Calculated results with some random noise added

Compound & System & Theory & Result \\
\hline
beta-Ga2O3 & Ca at a site normally held by Ga in the first coordination shell of a single Cl atom replacing O & approximate HSE06 & transition level above valence band (+1/0) 0.49 eV \\
monoclinic HfO2 & Mg substituting for Hf and one Sn atom in place of a host Hf atom side by side & approximate HSE06 & energy of the -2/-4 transition above the valence band top 4.27 eV \\